These calculated values have been blurred a little, so none is exact

ferroelectric orthorhombic hafnium oxide, nitrogen–aluminum defect pair (N(O)–Al(Hf)) / approximate HSE06 / (+1/-1) level relative to the valence band maximum: 2.42 eV